These calculated values have been blurred a little, so none is exact.

For diffusion of Si-site Ga via Si vacancies in diamond-cubic elemental silicon (net charge 0, unpaired electrons: 1), we find the approximate HSE06 maximum saddle-point energy of jumps in which the solute moves to be 0.5 eV.
Evaluating the conduction-band offset (Si0.96875Ge0.03125 minus Si0.78125Ge0.21875) for Si0.78125Ge0.21875/Si0.96875Ge0.03125 on Si0.96875Sn0.03125(001) with approximate HSE06 + spin-orbit coupling gives about -0.13 eV.
If you need the E_bind ((P_Si–Vac_Hf)[−5] from P_Si[−1] + Vac_Hf[−4], energy cost of separating the pair) for a Hf vacancy defect neighboring P incorporated on the Si sublattice (VHf–PSi) in hafnon (hafnium(IV) silicate) (remark: P_Si–v_Hf(-5) may not be converged; P_Si–v_Hf can rearrange into a lower defect; v_Hf(-4) may not be converged), approximate PBE0 gives 0.1 eV.
According to approximate r²SCAN+rVV10 with HSE06 band edges, the n-SBH for P4/mmm BaNb4O6(001) on F-43m ZnSe(110) (remark: this method failed a lab check: a barrier's change between two metals on one substrate) equals 0.75 eV.
Within the approximate r²SCAN approximation, the E_bind ((La_Hf–Y_Hf)[−2] from La_Hf[−1] + Y_Hf[−1], energy cost of separating the pair) for Y incorporated on the Hf sublattice neighboring La incorporated on the Hf sublattice (YHf–LaHf) in monoclinic hafnium(IV) oxide takes the value -0.3 eV.
Here the free energy change per solute atom on segregation from the bulk to grain boundaries for Co-doped Cu at 550 K is given by approximate r²SCAN as about -0.02 eV.
Within approximate HSE06, the E_bind ((N_Se–P_Se)[−1] from N_Se[0] + P_Se[−1], energy cost of separating the pair) for P incorporated on the Se sublattice neighboring N incorporated on the Se sublattice (PSe–NSe) in 2H-tungsten(IV) selenide comes to about -0.24 eV.
For Ga incorporated on the Zn sublattice neighboring Cl incorporated on the O sublattice (GaZn–ClO) in zincite (zinc monoxide), the lowest calculated energy vs. the NN pair (charge +2, separation 3.23 Å) at the approximate r²SCAN level of theory is -0.55 eV.
[approximate HSE06] The metastable charge-state transition level (−3/−4) under the CBM for Hf on Ge's site next to a vacancy of Ge in alpha-quartz GeO2 (P3121) (remark: Hf_Ge–v_Ge(-4) may not be converged) is 1.00 eV.
Using approximate r²SCAN+rVV10 with HSE06 band edges, we find that the valence-band offset (CaGeN2 minus InSe) for I-42d CaGeN2(110) on P-6m2 InSe(0001) is 0.0 eV.
The predicted lowest calculated energy vs. the NN pair (charge -2, separation 4.98 Å) for an In vacancy defect neighboring F incorporated on the O sublattice (VIn–FO) in cubic diindium trioxide, using approximate r²SCAN, is 0.58 eV.
